Task: estimate the ML-r2SCAN+rVV10 result for As2Te2S [C2/m, #12].
Answer: widest phonon gap 23 cm-1

Task: estimate the ML-r2SCAN result for LaAg2Pd6 [C2/m].
Answer: widest phonon gap 0 cm-1

Q: What does ML-r2SCAN give for FeScGeO [I-42d, #122]?
A: The widest phonon gap is 26 cm-1.

Q: What does ML-r2SCAN give for Fe6NbZrC2 [Pmn21, #31]?
A: The widest phonon gap is 180 cm-1.

Task: estimate the ML-r2SCAN+U result for NdTi2O5 [Pbam].
Answer: widest phonon gap 12 cm-1

Q: What does ML-r2SCAN give for CuAl2LiSe2S2 [P21/m, #11]?
A: The widest phonon gap is 23 cm-1.

Q: What does ML-r2SCAN give for MnAg2P2O7 [P2/c, #13]?
A: The widest phonon gap is 236 cm-1.

Task: estimate the ML-r2SCAN result for SnGa3Nb3O12 [P-1, #2].
Answer: widest phonon gap 6 cm-1

Task: estimate the ML-r2SCAN result for Cs2OHBr [P21/m, #11].
Answer: widest phonon gap 2616 cm-1

Q: What does ML-r2SCAN give for Al4CuLi3Si8O24 [P2, #3]?
A: The widest phonon gap is 86 cm-1.

Q: What does ML-r2SCAN give for PdGa2Cu2S3 [P1, #1]?
A: The widest phonon gap is 29 cm-1.

Task: estimate the ML-r2SCAN+rVV10 result for TeS [P3121, #152].
Answer: widest phonon gap 88 cm-1